# Estimates from a network trained on simulations for possibly hypothetical materials (not first-principles results)

| Formula | Symmetry | System | Theory | Remark | Ionization potential [eV] |
|---|---|---|---|---|---|
| Zn2SeO | Cm, #8 | (13-3) surface, from the bulk band edges | ML-r2SCAN meta-GGA | - | 5.86 |
| GeO2N | Pm, #6 | (11-1) surface, from the bulk band edges | ML-r2SCAN meta-GGA | - | 8.08 |
| Ca2BAs2F | Pnma, #62 | (001) surface, from the bulk band edges | ML-HSE06 hybrid DFT | - | 4.41 |
| Cr6ZrK8O24 | P321, #150 | (10-10) surface, from the bulk band edges | ML-HSE06 hybrid DFT | - | 7.88 |
| Ni3S4O10Cl2 | C2/m, #12 | (021) surface, from the bulk band edges | ML-HSE06 hybrid DFT | - | 7.99 |
| MnCa4O6 | R-3c, #167 | (11-23) surface, from the bulk band edges | ML-HSE06 hybrid DFT | - | 5.57 |
| BiAlB2O6 | C2, #5 | (100) surface, from the bulk band edges | ML-r2SCAN meta-GGA | - | 7.66 |
| Zn5Se4S | Imm2, #44 | (010) surface, from the bulk band edges | ML-r2SCAN+rVV10 | - | 6.00 |
| Sn3Fe2N2O3 | P21/c, #14 | (100) surface, from the bulk band edges | ML-r2SCAN+U | - | 4.65 |
| In9Sb7Se3S21 | R3m, #160 | (01-12) surface, from the bulk band edges | ML-r2SCAN+rVV10 | - | 5.81 |
| HfMgSr3N4 | Pnna, #52 | (101) surface, from the bulk band edges | ML-r2SCAN meta-GGA | - | 2.50 |
| PbAgSbS3 | P1, #1 | (110) surface, from the bulk band edges | ML-r2SCAN+rVV10 | - | 5.20 |
| cesium aluminate | Fd-3m, #227 | (110) surface, from the bulk band edges | ML-r2SCAN meta-GGA | - | 4.77 |
| lanthanum ferrite | Pnma, #62 | (001) surface, from the bulk band edges | ML-r2SCAN meta-GGA | - | 5.47 |
| GaYTeO6 | P21, #4 | (30-2) surface, from the bulk band edges | ML-r2SCAN meta-GGA | - | 7.73 |
| Ho2CaS4 | Pnma, #62 | (001) surface, from the bulk band edges | ML-r2SCAN meta-GGA | 4f levels left out | 6.08 |
| Sc2Rb3F9 | R-3c, #167 | (01-12) surface, from the bulk band edges | ML-r2SCAN+rVV10 | - | 8.52 |
| CdGdFrTe3 | Cmcm, #63 | (100) surface, from the bulk band edges | ML-r2SCAN+rVV10 | - | 4.60 |
| Ti2Al2CsF15 | C2, #5 | (20-3) surface, from the bulk band edges | ML-HSE06 hybrid DFT | - | 11.73 |
| NbAlPtO6 | Pnc2, #30 | (010) surface, from the bulk band edges | ML-HSE06 hybrid DFT | - | 8.41 |
| Ba2GeAs2 | P21/c | (11-1) surface, from the bulk band edges | ML-r2SCAN+rVV10 | - | 3.08 |
| ScS3 | P21/m, #11 | (10-1) surface, from the bulk band edges | ML-HSE06 hybrid DFT | - | 6.15 |
| Ho4Si2O7S3 | I41/amd | (116) surface, from the bulk band edges | ML-HSE06 hybrid DFT | 4f levels left out | 6.22 |
| LiFeF3 | Cmcm | (130) surface, from the bulk band edges | ML-r2SCAN+U | - | 4.52 |